Estimated by a model fitted to DFT

1. α-GaN, Hf on Ga's site next to interstitial Be: ML-HSE06 binding energy of the neutral pair -0.18 eV
2. baddeleyite-type HfO2, Ba on Hf's site next to interstitial Hf: ML-HSE06 binding energy associated with Ba_Hf(-2) + Hf_i(0) → Ba_Hf–Hf_i(-2) 0.68 eV
3. ZB InP, Ba occupying one In site directly beside one Be atom in place of a host In atom: ML-predicted HSE06 binding energy in the neutral charge state 1.09 eV
4. 4H-SiC [P63mc], first-neighbour pair formed by substitutional Sn on the C site and the Cl-on-Si substitution: ML-HSE06 binding energy of the pair in charge state -2 1.78 eV